ScTi$_2$ in I4/mmm was studied in ML-DFT (r2SCAN), where its estimated band gap equals 0.0 eV. In3SbBi4 in C2/m was studied in ML-r²SCAN+rVV10, where its bare plasma frequency ω$_{pl}$ equals 6.8 eV. Within ML-DFT (r2SCAN), CsSbClF$_3$ in I$\bar{4}$2m is found to have a static ε$_r$ of 13. the Ga$_{0.5625}$In$_{0.4375}$As/Ga$_{0.875}$Al$_{0.125}$P heterojunction (substrate: InAs(001)) was studied in ML-HSE06 with spin–orbit coupling (remark: this method failed a lab check), where its valence band offset of the first layer with respect to the second layer equals 0.1 eV. Within ML-GW (G0W0 from r²SCAN), Sr$_4$BeHg$_3$S$_6$O$_2$ in Pna2$_1$ is found to have an estimated band gap of 3.1 eV. Within ML-r²SCAN+rVV10, the tetragonal Fe$_2$B(101)/tetragonal MgSiAs$_2$(101) interface, fit 2 (remark: this method failed a lab check) is found to have a separation work of 2.2 J m-2. Sc$_2$IrGa$_5$ in I4/mmm was studied in ML-DFT (r2SCAN), where its bare plasma frequency ω$_{pl}$ equals 4.9 eV. Within ML-DFT (r2SCAN), Al7Cd2Si3Pt2 in Fmmm is found to have a B$_0$ of 99 GPa.